Predictions of a model fitted to DFT (not calculations):

Formula, Symmetry, Functional, Electrical resistivity at 300 K [μΩ-cm]
hexagonal Ti2AlC, "P6_3/mmc, No. 194", ML-r2SCAN, 11.7
orthorhombic NdSc3GaGe7Pd20, "Pnma, No. 62", ML-r2SCAN, 59
TiAlZn2Sn, P31c, ML-r2SCAN, 20.2
tetragonal BaCo6Ga12, "P4_2/mmc, No. 131", ML-r2SCAN, 60
cubic Rh17Al12, "I-43m, No. 217", ML-r2SCAN, 53
tetragonal Sc8As4Co3, "I4/mmm, No. 139", ML-r2SCAN, 50
monoclinic NbMo3O11, "Cm, No. 8", ML-PBEsol, 57
W2C, P-3m1, ML-r2SCAN, 19.2
orthorhombic LiHgBi, "Pnma, No. 62", ML-r2SCAN, 68
monoclinic Fe3Ni3Sn4Ge4, "C2/m, No. 12", ML-r2SCAN, 53
trigonal Co2AlSi2, "P-3m1, No. 164", ML-r2SCAN, 7.9
tetragonal YMn2Si2, "I4/mmm, No. 139", ML-PBEsol, 47
tetragonal Ca2AgN, "P-42_1m, No. 113", ML-PBEsol, 34.8
orthorhombic WIr2, "Pnma, No. 62", ML-PBEsol, 18.0
cubic HoHfRhAg, "F-43m, No. 216", ML-r2SCAN, 27.6
YCr6Si6, P6/mmm, ML-r2SCAN, 51
rhombohedral GdY2Ni9, "R-3m, No. 166", ML-r2SCAN, 30.3
ZrNbN2, R-3m, ML-PBEsol, 18.7
tetragonal AlIn8Co10Ni, "P4/mmm, No. 123", ML-PBEsol, 15.1
hexagonal Hf6OsTe2, "P-62m, No. 189", ML-r2SCAN, 65
orthorhombic LaCoAl4, "Pmma, No. 51", ML-r2SCAN, 61
tetragonal TiV5Co8, "P-4m2, No. 115", ML-r2SCAN, 67
FeNi3Ge3, Cmcm, ML-r2SCAN, 30.1
monoclinic Ba6Si4Bi2PdPb2, "P2_1/m, No. 11", ML-PBEsol+SOC, 127
SrPtAs, P213, ML-r2SCAN, 94
hexagonal NdPtSn, "P-62m, No. 189", ML-PBEsol+SOC, 41.5
cubic ScNi4Sb, "F-43m, No. 216", ML-r2SCAN, 73
ThCoSn, P-62m, ML-r2SCAN, 51
monoclinic Y4Pd2Ga5, "P2/m, No. 10", ML-PBEsol+SOC, 51
Cs6OTe, R-3m, ML-PBEsol+SOC, 38.9
cubic HfFe2Sb, "F-43m, No. 216", ML-PBEsol+SOC, 31.3
cubic CaLa3Pd6Rh2, "Fd-3m, No. 227", ML-r2SCAN, 40.2